Surrogate-model predictions

Compound	Symmetry	System	Functional	Remark	Result
monoclinic HfO2	P21/c	Nb atom occupying a Hf site next to Ti substituting for Hf	ML-predicted HSE06	shallow levels aren't counted	transition level for +2/+1 relative to the VBM 0.13 eV
zircon-type HfSiO4	-	complex of Sn in place of one Hf atom and Y in place of one Hf atom	surrogate HSE06	-	binding energy (positive if they attract) (Sn_Hf(0) + Y_Hf(-1) → Sn_Hf–Y_Hf(-1)) 0.02 eV
silicon	-	sulfur atom occupying a silicon site next to a F_i interstitial	ML-predicted HSE06	-	binding energy of the complex formed via S_Si(0) + F_i(+1) → S_Si–F_i(+1) 1.86 eV
CaF2	Fm-3m	nearest-neighbour configuration of W occupying one Ca site and one P atom in place of a host F atom	estimated HSE06	shallow levels aren't counted	location of ε(+2/+1) above the valence band edge 3.67 eV